Machine-learning estimates, not calculations

Formula	Theory	Remark	W_sep [J/m^2]
MoN(10-10)/BaSnO3(100) stack	estimated r2SCAN+rVV10	this method failed a lab check: work of separation	2.29